# A fitted model's guesses for possibly hypothetical materials

[ML-r2SCAN+rVV10] monoclinic C₁₂H₈CuI₂N₂ (C2/c): B0 = 14 GPa
[ML-r2SCAN+rVV10 with HSE06 band edges] Zn(0001)/LaGaO₃(100): Schottky barrier Φn = 1.7 eV
[ML-DFT-r2SCAN] monoclinic MgGeO₃ (Cc), (332̄) surface plane, from the bulk band edges: ionisation energy = 7.9 eV
[ML-r2SCAN with HSE06 band edges] monoclinic MgBeAlNbN₄ (Pc), interstitial Be, in the growth that favours it most (remark: further charges may be stable): defect formation energy with EF halfway between the VBM and CBM = 1.0 eV
[ML-DFT-r2SCAN] tetragonal Y₃HfPd₁₂ (I4̄), Hf and Pd on each other's sites, charge: 0: formation energy of a close antisite pair = 1.8 eV
[an ML model of a dielectric-dependent hybrid with spin–orbit coupling] CaSn0.25Ti0.75O3/Sr0.5Pb0.5Hf0.25Ti0.75O3 on SrTiO3(001) (remark: this method failed a lab check): barrier height for holes going from CaSn₀.₂₅Ti₀.₇₅O₃ to Sr₀.₅Pb₀.₅Hf₀.₂₅Ti₀.₇₅O₃ = -1.4 eV
[ML-r2SCAN with HSE06's shift] amorphous La₂₁.₃Hf₁₃.₁Lu₃O₆₂.₆ (remark: a learned potential made the glass; this method failed a lab check): estimated E_Tauc = 5.3 eV
[ML-DFT-r2SCAN] cubic ZnBeS₂ (F4̄3m) (remark: without LO-TO splitting): top zone-centre optical mode = 545 cm^-1
[ML-r2SCAN+rVV10 with HSE06 band edges] BeS(110)/KF(100): barrier height for holes going from BeS to KF = 1.6 eV
[ML-r2SCAN+rVV10] CNS2F5 (P-1): shear modulus = 6 GPa
[ML-DFT-HSE06] In2Se3 (Cc), Mg on In's site (remark: further charges may be stable): E(-/0) - E_VBM = 0.2 eV
[ML-DFT-r2SCAN] amorphous Ti₂₃.₇Sc₅.₆Si₅.₆O₆₁.₉N₃.₃ (remark: a learned potential made the glass): total dielectric constant (electronic + ionic) = 22